Surrogate-model predictions

Q: What does estimated hybrid DFT (HSE06) give for a defect pair of substitutional Cu on the Sn site and substitutional Hf on the Sn site in rutile stannic oxide (space group P42/mnm, tetragonal) (remark: shallow levels aren't counted)?
A: The acceptor ionization energy (0/−) is 0.94 eV.

Task: estimate the ML-predicted hybrid DFT (HSE06) result for a defect pair of substitutional B on the Al site and interstitial Na in α-aluminium oxide (space group R-3c, rhombohedral).
Answer: Eb for (B_{Al}-Na_{i})^{•} from B_{Al}^{×} + Na_{i}^{•} (energy cost of separating the pair) 0.56 eV

Q: What does estimated hybrid DFT (HSE06) give for a defect pair of substitutional Be on the La site and substitutional Mg on the Al site in rhombohedral perovskite lanthanum aluminum oxide?
A: The Eb for (Be_{La}-Mg_{Al})′′ from Be_{La}′ + Mg_{Al}′ (energy cost of separating the pair) is 0.17 eV.

Task: estimate the estimated hybrid DFT (HSE06) result for a defect pair of substitutional Cl on the O site and interstitial K in beta-gallia (space group C2/m, monoclinic).
Answer: Eb for Fermi level at the host's own trapped hole's level (energy cost of separating the pair) -0.37 eV

Task: estimate the ML-predicted DFT (r2SCAN) result for S diffusing interstitially in zincblende zinc telluride (net charge 0).
Answer: migration barrier 0.58 eV

Task: estimate the ML-predicted hybrid DFT (HSE06) result for Mg on Sc's site next to Nb on Sc's site in cubic Sc2O3 (space group Ia-3).
Answer: Eb for (Mg_{Sc}-Nb_{Sc})′′ from Mg_{Sc}′ + Nb_{Sc}′ (energy cost of separating the pair) -0.12 eV

Task: estimate the ML-estimated hybrid DFT (HSE06) result for a defect pair of interstitial K and interstitial vanadium in rocksalt magnesia (remark: shallow levels aren't counted).
Answer: (4+/3+) CTL above the VBM 1.99 eV

Q: What does ML-estimated DFT (r2SCAN) give for O migration by the vacancy mechanism in GaP (space group F-43m) (zinc-blende, on P's site, paired with a vacancy of P, charge 0)?
A: The migration barrier is 2.61 eV.

Task: estimate the ML-hybrid DFT (HSE06) result for a defect pair of substitutional Zn on the Ga site and interstitial Ni in wurtzite gallium(III) nitride (space group P63mc, hexagonal) (remark: shallow levels aren't counted).
Answer: acceptor ionization energy (0/−) 2.48 eV

Q: What does surrogate hybrid DFT (HSE06) give for a defect pair of substitutional Na on the Ge site and substitutional Zr on the Ge site in alpha-quartz germanium oxide (space group P3121, trigonal)?
A: The Eb for (Na_{Ge}-Zr_{Ge})^{×} from Na_{Ge}^{×} + Zr_{Ge}^{×} (energy cost of separating the pair) is 0.99 eV.

Q: What does ML-estimated DFT (r2SCAN) give for Cl migration by the vacancy mechanism in CaF2 (space group Fm-3m) (fluorite-type, on F's site, paired with a vacancy of F, charge -1)?
A: The migration barrier is 2.96 eV.

Task: estimate the ML-hybrid DFT (HSE06) result for Ga on O's site next to Nb on Si's site in alpha-quartz SiO2 (space group P3221) (remark: shallow levels aren't counted).
Answer: (+/0) CTL above the VBM 3.11 eV

Task: estimate the ML-estimated hybrid DFT (HSE06) result for a defect pair of Hf on the O site and substitutional Si on the Hf site in orthorhombic hafnium dioxide (space group Pca21, orthorhombic).
Answer: Eb for (Hf_{O}-Si_{Hf})^{••} from Hf_{O}^{••} + Si_{Hf}^{×} (energy cost of separating the pair) 2.95 eV

Task: estimate the ML-hybrid DFT (HSE06) result for a defect pair of substitutional Mg on the Si site and interstitial Cl in 4H-carborundum.
Answer: Eb for (Mg_{Si}-Cl_{i})^{•} from Mg_{Si}^{×} + Cl_{i}^{•} (energy cost of separating the pair) 1.4 eV

Task: estimate the surrogate hybrid DFT (HSE06) result for a defect pair of interstitial Cu and interstitial H in A-type lanthanum(III) oxide.
Answer: Eb for (Cu_{i}-H_{i})^{•••} from Cu_{i}^{••} + H_{i}^{•} (energy cost of separating the pair) -0.1 eV

Task: estimate the ML-estimated hybrid DFT (HSE06) result for Na on Sn's site next to interstitial Cr in alpha-SnO (space group P4/nmm).
Answer: Eb for (Na_{Sn}-Cr_{i})^{••} from Na_{Sn}′ + Cr_{i}^{•••} (energy cost of separating the pair) 1.17 eV

Q: What does ML-predicted hybrid DFT (HSE06) give for a defect pair of interstitial C and interstitial Si in diamond cubic elemental silicon (space group Fd-3m, cubic) (remark: shallow levels aren't counted)?
A: The (+/0) CTL above the VBM is 0.57 eV.

Task: estimate the ML-estimated DFT (r2SCAN) result for Mo diffusing interstitially in zincblende zinc(II) selenide (triply positive).
Answer: migration barrier 1.33 eV

Task: estimate the estimated hybrid DFT (HSE06) result for a defect pair of substitutional Be on the Hf site and interstitial Li in monoclinic ordered Hf0.5Zr0.5O2 (space group Pc, monoclinic) (atomically ordered alloy).
Answer: Eb for EF at the CBM (energy cost of separating the pair) 0.87 eV

Task: estimate the estimated hybrid DFT (HSE06) result for a defect pair of substitutional Cl on the O site and substitutional La on the Zr site in zircon (ZrSiO4).
Answer: Eb for (Cl_{O}-La_{Zr})^{•} from Cl_{O}^{•} + La_{Zr}^{×} (energy cost of separating the pair) 0.53 eV

Task: estimate the ML-estimated hybrid DFT (HSE06) result for a defect pair of substitutional As on the O site and interstitial F in wurtzite zinc(II) oxide.
Answer: Eb for EF at midgap (energy cost of separating the pair) 1.16 eV

Q: What does ML-predicted hybrid DFT (HSE06) give for a defect pair of substitutional Ca on the Al site and substitutional Cd on the Al site in zincblende aluminium arsenide?
A: The Eb for neutral pair from neutral constituents (energy cost of separating the pair) is 0.41 eV.

Task: estimate the ML-DFT (r2SCAN) result for Na diffusing interstitially in rhombohedral lithium metatantalate (singly positive).
Answer: migration barrier 1.77 eV

Q: What does ML-predicted DFT (r2SCAN) give for Zn diffusing interstitially in cuprite dicopper oxide (doubly positive)?
A: The migration barrier is 0.33 eV.